Formula  Space group  Method  Distance to the next valence band [eV]
NaBaAlH6  F-43m  ML-r²SCAN  0.89
As2 Ca3  No. 122  ML-r2SCAN+rVV10  0.01